# Properties predicted by machine learning for real and hypothetical materials

Y₂Sc₂Al₄InCu₂₂ [Cm, monoclinic] | ML-r2SCAN | interband ε2 (3 eV): 11.1
La₂Zn₃Si [Cm, monoclinic] | ML-r2SCAN | interband ε2 (3 eV): 12.5
MgNiAs₂ [Fmmm, orthorhombic] | ML-r2SCAN | interband ε2 (3 eV): 12.0
LuUGePt₆ [Imm2, orthorhombic] | ML-r2SCAN | interband ε2 (3 eV): 16.7